compound & space group & method & cohesive energy [eV/atom] \\
\hline
orthorhombic Ba(N3)2 (barium azide) & Fddd, orthorhombic & ML-r²SCAN+rVV10 & 4.70 \\
monoclinic Rh2CuY15I22 & C2/m, monoclinic & ML-r²SCAN+rVV10 & 4.25 \\
La3PdSi3 & C2/m & ML-r²SCAN & 5.12 \\
monoclinic Zn2CaSb2 & C2/m, monoclinic & ML-r²SCAN+rVV10 & 2.74 \\